# Learned estimates of DFT results for known or invented materials (not simulated directly)

ML-r2SCAN predicts that Ga₂AsP(110) covered by NbGe₂ has an interface energy of 1.1 J/m².

ML-r2SCAN gives InAlAs₂(110) covered by ZrRu an interface energy of 0.7 J/m².

ML-r2SCAN gives AlGaN₂(0001̄) covered by WNi₄ an interface energy of 2.4 J/m².

ML-r2SCAN gives ZnO(0001) covered by Zr an interface energy of -6.9 J/m².

ML-r2SCAN gives H-terminated diamond(111) covered by CoAl an interface energy of 1.1 J/m².

ML-r2SCAN predicts that ZnSe(001) covered by AuCu₃ has an interface energy of 1.0 J/m².

ML-r2SCAN gives β-Ga₂O₃(100) covered by Zr an interface energy of -5.3 J/m².

ML-r2SCAN predicts that Ta5Sb4 on InAlP2(001) has an interface energy of 0.8 J/m².

ML-r2SCAN predicts that BeTe(110) covered by VPd₃ has an interface energy of 0.6 J/m².

ML-r2SCAN gives AlGaN₂(101̄0) covered by Hf₃Rh₅ an interface energy of 1.2 J/m².

ML-r2SCAN gives AuGa2 on GaN(10-10) an interface energy of 1.2 J/m².

ML-r2SCAN predicts that ZnO(0001̄) covered by NbSn₂ has an interface energy of -0.2 J/m².

ML-r2SCAN gives AlN(0001) covered by LaTe an interface energy of 1.7 J/m².

ML-r2SCAN gives CdSe(0001) covered by RhSi an interface energy of 1.4 J/m².

ML-r2SCAN predicts that Gd on 6H-SiC(0001) has an interface energy of 0.6 J/m².

ML-r2SCAN gives 6H-SiC(0001̄) covered by IrSi an interface energy of 1.6 J/m².

ML-r2SCAN gives Ga₂AsP(110) covered by VIr an interface energy of 1.0 J/m².

ML-r2SCAN predicts that AlAs(001) covered by ScCu₂Ga has an interface energy of 0.2 J/m².

ML-r2SCAN gives c-BN(110) covered by HfN an interface energy of 3.4 J/m².

ML-r2SCAN predicts that Pt5Ga3 on α-Ga2O3(0001) has an interface energy of 1.1 J/m².

ML-r2SCAN predicts that GaP(110) covered by V₃Sb has an interface energy of 0.7 J/m².

ML-r2SCAN gives BP(110) covered by Y₂Au an interface energy of -0.2 J/m².

ML-r2SCAN predicts that β-Ga₂O₃(100) covered by ScIr₂ has an interface energy of -1.3 J/m².

ML-r2SCAN predicts that InGaAs₂(110) covered by RuB₂ has an interface energy of 1.4 J/m².

ML-r2SCAN gives Fe3Si on AlN(000-1) an interface energy of 3.0 J/m².

ML-r2SCAN gives Al on O-terminated diamond(110) an interface energy of -4.7 J/m².

ML-r2SCAN predicts that O-terminated diamond(001) covered by ErBi has an interface energy of -4.5 J/m².

ML-r2SCAN gives BAs(001) covered by PtGa₂ an interface energy of 0.8 J/m².

ML-r2SCAN gives AlGaN₂(0001̄) covered by MgAg an interface energy of 1.3 J/m².

ML-r2SCAN gives AlGaN₂(0001̄) covered by TiOs an interface energy of 1.9 J/m².

ML-r2SCAN gives AlN(0001̄) covered by PdZn an interface energy of 2.1 J/m².

ML-r2SCAN gives H-terminated diamond(110) covered by ScRh₃ an interface energy of 0.7 J/m².